* C2/c CaGa4O7(100) on Pm-3m SrTiO3(100): ML-r2SCAN+rVV10 (remark: this method failed a lab check) interface separation energy 2.22 J/m²
* tetragonal YSi2(001)/orthorhombic P(010): ML-r2SCAN+rVV10 (remark: this method failed a lab check) interface separation energy 0.57 J/m²
* P-3m1 TiS2(0001) on F-43m BN(110): ML-r2SCAN+rVV10 (remark: this method failed a lab check) interface separation energy 0.31 J/m²
* R-3m Ba2NF(10-14) on Fm-3m HfO2(110), fit 2: ML-r2SCAN+rVV10 (remark: this method failed a lab check) interface separation energy 1.65 J/m²
* monoclinic Pt5Se4(001)/cubic Rb2Te(111): ML-r2SCAN+rVV10 (remark: this method failed a lab check) interface separation energy 0.58 J/m²
* cubic LaMg3(110)/cubic Ge(110): ML-r2SCAN+rVV10 (remark: this method failed a lab check) interface separation energy 2.25 J/m²
* cubic GaN(110)/cubic Ni3Si(110): ML-r2SCAN+rVV10 (remark: this method failed a lab check) interface separation energy 3.08 J/m²
* tetragonal Ba2HfS4(001)/orthorhombic Cu3Al(100), lattice match 3: ML-r2SCAN+rVV10 (remark: this method failed a lab check) interface separation energy 0.99 J/m²